According to ML-r²SCAN+rVV10 with HSE06 band edges, cubic C (111) contacted by monoclinic Pt3Si (10-1), lattice match 4 (remark: this method failed a lab check) has an electron Schottky barrier of 4.38 eV.

At the ML-r²SCAN+rVV10 with HSE06 band edges level, P6/mmm SrAg5(11-21) on C2/c LiTa3O8(110) (remark: this method failed a lab check) shows an electron Schottky barrier of 0.30 eV.

According to ML-r²SCAN+rVV10 with HSE06 band edges, antifluorite Na2O (111) contacted by tetragonal MoO2 (100) (remark: this method failed a lab check) has an electron Schottky barrier of 2.81 eV.

According to ML-r²SCAN+rVV10 with HSE06 band edges, tetragonal ZrO2 (100) contacted by tetragonal ZrSiS (001), lattice match 2 (remark: this method failed a lab check) has an electron Schottky barrier of 3.25 eV.

According to ML-r²SCAN+rVV10 with HSE06 band edges, Pbcn W2C(010) on P-3m1 TiS2(0001) (remark: this method failed a lab check) has an electron Schottky barrier of 0.24 eV.

At the ML-r²SCAN+rVV10 with HSE06 band edges level, orthorhombic ScAlO3 (110) contacted by fcc Ag (100) (remark: this method failed a lab check) shows an electron Schottky barrier of 2.81 eV.

At the ML-r²SCAN+rVV10 with HSE06 band edges level, cubic BaTe (100) contacted by AlB2-type ThNi2 (10-10) (remark: this method failed a lab check) shows an electron Schottky barrier of 0.52 eV.

According to ML-r²SCAN+rVV10 with HSE06 band edges, hexagonal AcBr3 (10-11) contacted by bcc Nb (110) (remark: this method failed a lab check) has an electron Schottky barrier of 1.30 eV.

At the ML-r²SCAN+rVV10 with HSE06 band edges level, c-BN (110) contacted by bcc Na (110) (remark: this method failed a lab check) shows an electron Schottky barrier of 1.65 eV.

At the ML-r²SCAN+rVV10 with HSE06 band edges level, orthorhombic PtF4 (010) contacted by cubic Cu3Au (100) (remark: this method failed a lab check) shows an electron Schottky barrier of 1.27 eV.

At the ML-r²SCAN+rVV10 with HSE06 band edges level, antifluorite Be2C (111) contacted by AuCu3-type TmIn3 (111) (remark: this method failed a lab check; 4f levels left out) shows an electron Schottky barrier of 1.14 eV.

At the ML-r²SCAN+rVV10 with HSE06 band edges level, cubic AgBr (100) contacted by cubic TiW (100) [bcc (100)] (remark: this method failed a lab check) shows an electron Schottky barrier of 0.40 eV.

According to ML-r²SCAN+rVV10 with HSE06 band edges, P63/mmc Ti2AlC(0001) on F-43m ZnTe(110), fit 2 (remark: this method failed a lab check) has an electron Schottky barrier of 0.57 eV.

According to ML-r²SCAN+rVV10 with HSE06 band edges, Pnma IrGe(101) on F-43m BN(111)B, fit 3 (remark: this method failed a lab check) has an electron Schottky barrier of 4.27 eV.

At the ML-r²SCAN+rVV10 with HSE06 band edges level, P21/m MoTe2(001) on Fm-3m K2O(110) (remark: this method failed a lab check) shows an electron Schottky barrier of 2.36 eV.

At the ML-r²SCAN+rVV10 with HSE06 band edges level, orthorhombic Bi2SiO5 (110) contacted by hexagonal Re (10-10) (remark: this method failed a lab check) shows an electron Schottky barrier of 1.01 eV.

According to ML-r²SCAN+rVV10 with HSE06 band edges, orthorhombic Ba2ZnBi2 (110) contacted by hexagonal NbSe2 (0001) (remark: this method failed a lab check) has an electron Schottky barrier of 0.40 eV.

At the ML-r²SCAN+rVV10 with HSE06 band edges level, monoclinic Al2Ge2O7 (11-1) contacted by CsCl-type PrCd (100), lattice match 2 (remark: this method failed a lab check; 4f levels left out) shows an electron Schottky barrier of 0.49 eV.

According to ML-r²SCAN+rVV10 with HSE06 band edges, rhombohedral Sb2Te3 (0001) contacted by L12 NbIr3 (110) (remark: this method failed a lab check) has an electron Schottky barrier of -0.07 eV.

At the ML-r²SCAN+rVV10 with HSE06 band edges level, P21/c MoO2(010) on P4/nmm LaOF(100), fit 2 (remark: this method failed a lab check) shows an electron Schottky barrier of 4.81 eV.

At the ML-r²SCAN+rVV10 with HSE06 band edges level, P213 RhSi(110) on Ibam Ba2ZnAs2(010) (remark: this method failed a lab check) shows an electron Schottky barrier of 0.45 eV.

At the ML-r²SCAN+rVV10 with HSE06 band edges level, tetragonal Y2Ge2O7 (101) contacted by CsCl-type HoHg (111) (remark: this method failed a lab check; 4f levels left out) shows an electron Schottky barrier of 0.73 eV.

According to ML-r²SCAN+rVV10 with HSE06 band edges, Pnma Ni2Si(100) on Pnma GeS(100) (remark: this method failed a lab check) has an electron Schottky barrier of 0.81 eV.

According to ML-r²SCAN+rVV10 with HSE06 band edges, hexagonal CdS (11-20) contacted by tetragonal Nb4O5 (100) (remark: this method failed a lab check) has an electron Schottky barrier of 0.00 eV.

According to ML-r²SCAN+rVV10 with HSE06 band edges, monoclinic La2Si2O7 (011) contacted by D022 NbGa3 (001) (remark: this method failed a lab check) has an electron Schottky barrier of 3.45 eV.

According to ML-r²SCAN+rVV10 with HSE06 band edges, Fm-3m VN(100) on P-4m2 Si3Ge(112) [diamond structure (110)] (remark: this method failed a lab check) has an electron Schottky barrier of 0.63 eV.

At the ML-r²SCAN+rVV10 with HSE06 band edges level, hexagonal BeO (10-10) contacted by tetragonal CuAl2 (110) (remark: this method failed a lab check) shows an electron Schottky barrier of 4.66 eV.

At the ML-r²SCAN+rVV10 with HSE06 band edges level, tetragonal GeO2 (110) contacted by orthorhombic CoB (110), lattice match 3 (remark: this method failed a lab check) shows an electron Schottky barrier of 0.49 eV.

According to ML-r²SCAN+rVV10 with HSE06 band edges, Fd-3m TiW(100) [bcc (100)] on Pnma SrY2O4(001) (remark: this method failed a lab check) has an electron Schottky barrier of 0.93 eV.

According to ML-r²SCAN+rVV10 with HSE06 band edges, cubic CdTe (110) contacted by hexagonal LiPd (10-10) (remark: this method failed a lab check) has an electron Schottky barrier of 0.18 eV.

According to ML-r²SCAN+rVV10 with HSE06 band edges, P63/mmc C(0001) on Ia-3 In2O3(100) (remark: this method failed a lab check) has an electron Schottky barrier of 0.09 eV.

According to ML-r²SCAN+rVV10 with HSE06 band edges, cubic RbCaF3 (110) contacted by β-Mo2N (101) (remark: this method failed a lab check) has an electron Schottky barrier of 2.06 eV.